Estimates, from a fitted model

Columns: ML-estimated volume per atom [Å^3]; ML-estimated formation enthalpy per atom [eV/atom]
BaNaNdSi$_3$O$_9$, 14.1, -3.29
Cs2BaMg2Mn2Ge4, 27, -0.38
La2TiSnO7, 13.2, -3.26
K$_4$TlSi$_{21}$, 21, -0.06
FeHgKO$_3$, 16.4, -1.34
PrMn$_{16}$O$_{44}$, 13.3, -1.47
orthorhombic Si$_2$Ir [Cmcm], 14.8, -0.51
B$_5$F$_4$Li$_6$PdSi$_2$, 10.5, -1.48
Si$_5$SnIr$_2$Pd$_5$Cl$_6$, 19.0, -0.78
orthorhombic Nb$_7$Co$_{10}$ [Pbca], 13.4, -0.18
NaGeSe2, 25, -0.75
Sc$_2$Li$_3$Cs$_3$F$_{12}$, 16.5, -3.61
LuCrN$_4$, 10.0, -0.75
Tb$_2$Al$_3$Ge$_2$, 19.7, -0.63
K$_3$Ag$_3$W$_2$O$_6$F$_6$, 15.6, -2.13
Nb$_4$BTe$_8$, 25, -0.58